Surrogate-model predictions

- orthorhombic Si2N2O, substitutional Ca on the Si site adjacent to a single F atom replacing O: ML-HSE06 complex binding energy for total charge 0 2.49 eV
- rock-salt MgO, Sn_Mg substitutional defect paired with Al occupying one Mg site at nearest-neighbour distance: surrogate HSE06 Fermi-level-dependent binding energy at the conduction band's bottom 0.89 eV
- zinc-blende ZnS, nearest-neighbor pair of a N atom at an interstitial site and substitutional Sc on the Zn sublattice: ML-estimated HSE06 binding energy with pair and constituents neutral 2.89 eV
- c-BN, complex of an In atom occupying a B site and S on the N site: ML-predicted HSE06 binding energy when E_F lies at the conduction band's bottom -0.13 eV
- monoclinic Ga2O3, Mo_Ga-Ti_Ga pair: ML-estimated HSE06 binding energy of the +4 complex -1 eV
- zinc-blende ZnSe (space group F-43m), substitutional Mg on the Zn sublattice paired with an O atom at an interstitial site: estimated HSE06 energy gain upon Mg_Zn(0) + O_i(+1) → Mg_Zn–O_i(+1) 0.24 eV
- silicon, C_i-Cl_i pair: ML-estimated HSE06 energy gain upon C_i(-1) + Cl_i(+1) → C_i–Cl_i(0) 2.15 eV
- wurtzite AlN, Cd on the Al site next to substitutional Zr on the Al sublattice: surrogate HSE06 binding energy (positive if they attract) (Cd_Al(-1) + Zr_Al(+1) → Cd_Al–Zr_Al(0)) 0.64 eV
- 4H-SiC, complex of Be at a Si site and substitutional Sb on the C sublattice: surrogate HSE06 binding energy (positive if they attract) (between neutral defects) 5.26 eV
- alpha-SnO (space group P4/nmm), S atom occupying an O site beside substitutional Na on the Sn sublattice: ML-HSE06 fixed-charge binding energy (q = -1) 0.02 eV
- Hf0.5Zr0.5O2 in hafnia's polar orthorhombic form, with Hf and Zr in alternate (001) planes, N atom at an interstitial site beside a C atom occupying a Zr site: surrogate HSE06 binding energy for C_Zr(0) + N_i(+3) → C_Zr–N_i(+3) 3.12 eV
- polar orthorhombic HfO2 (space group Pca21), N on the O sublattice next to the N_O substitutional defect: ML-estimated HSE06 association energy for N_O(+1) + N_O(+2) → N_O–N_O(+3) 3.03 eV
- wurtzite ZnO (space group P63mc), extra Cl atom between lattice sites next to a single Y atom replacing Zn: surrogate HSE06 E_B (neutral) -0.36 eV
- low quartz (SiO2), Sn on Si's site next to interstitial N: estimated HSE06 complex binding energy with E_F at the conduction band's bottom -0.89 eV
- bulk 2H-MoS2, Nb at a site normally held by Mo directly beside substitutional Y on the Mo site: surrogate HSE06 binding energy in the neutral charge state -0.08 eV
- beta-Si3N4, Fe occupying one Si site with O substituting for N as its nearest neighbour: surrogate HSE06 binding energy of the neutral pair 4.38 eV
- monoclinic ZrO2, Si-on-Zr substitution next to Al at a site normally held by Zr: estimated HSE06 binding energy (positive if they attract) (Fermi level at mid-gap) 0.68 eV
- hexagonal La2O3, Fe atom occupying a La site beside substitutional Fe on the La sublattice: surrogate HSE06 binding energy for all-neutral constituents 0.29 eV
- α-Al2O3, Fe_Al-Ga_Al pair: ML-predicted HSE06 binding energy (positive if they attract) (between neutral defects) 0 eV
- crystalline InGaZnO4, with Ga and Zn ordered in rows, Mg on In's site next to Na on Ga's site: ML-HSE06 pair binding energy at total charge -1 0.35 eV
- bixbyite Y2O3, complex of Na substituting for Y and the Sr-on-Y substitution at nearest-neighbour separation: surrogate HSE06 binding energy in the neutral charge state 0.9 eV
- wurtzite BeO, nearest-neighbor pair of substitutional scandium on the beryllium sublattice and iron substituting for beryllium: surrogate HSE06 binding energy (Fermi level at the conduction band's bottom) 0.44 eV
- zinc-blende InP, Ga on P's site next to N on P's site: ML-predicted HSE06 reaction energy gain for Ga_P(+4) + N_P(0) → Ga_P–N_P(+4) 0.36 eV
- CuAu-I ordered InGaAs2, Li on Ga's site next to Mg on Ga's site, an ordered alloy: estimated HSE06 pair binding energy at total charge 0 0.18 eV